| Compound | Space group | Case | Functional | Remark | Result |
|---|---|---|---|---|---|
| Au4 H1 La4 O12 | P1, triclinic | - | ML-hybrid DFT (HSE06) | - | estimated bandgap energy 1.99 eV |
| ScTi/amorphous ZrO2 gate stack | - | - | ML-DFT (r2SCAN) | a learned potential made the glass; this method failed a lab check | metal gate effective work function 3.62 eV |
| spinel Co3O4 | - | - | ML-PBEsol+U | - | high-frequency dielectric constant ε_∞ 7.90 |
| Ca2Sc2Al4S11 | Cm | (201) surface | ML-DFT (r2SCAN) | - | surface energy σ 0.55 J m-2 |
| O2 Sn1 | Pbca, orthorhombic | selenium interstitial | an ML model of the study of a defect (r2SCAN, against HSE06's band edges) | further charges may be stable | mid-gap defect formation energy in the most favourable chemical-potential limit 2.30 eV |
| As9 Ba14 Cu7 S21 Se3 Sr14 | P6_3/mmc, hexagonal | (10-10) slab, from the bulk band edges | ML-hybrid DFT (HSE06) | - | ionisation energy 3.47 eV |
| Au1 Na1 S1 | C2/m, monoclinic | - | ML-r2SCAN+rVV10 | - | estimated bandgap energy 1.84 eV |
| Se1 Sr1 | Pm-3m, cubic | - | ML-r2SCAN and r2SCAN+rVV10 | - | static dielectric constant 31.1 |
| TiRe on AlN(10-10) | - | - | ML-r2SCAN with HSE06 band edges | this method failed a lab check | Schottky barrier Φ_n 2.48 eV |
| Cl9 Cs1 K2 Mn3 | R-3m, rhombohedral | - | ML-r2SCAN+U+rVV10 | - | estimated bandgap energy 4.47 eV |
| N7 Sn6 Ti1 | Pnnm, orthorhombic | - | ML-DFT (r2SCAN) | - | ΔE_f -0.16 eV atom⁻¹ |
| Bi2 Ca1 Co14 Mg7 O28 S4 | Pnma, orthorhombic | neutral oxygen-site vacancy, O-rich regime | ML-DFT (r2SCAN) | - | formation enthalpy 3.58 eV |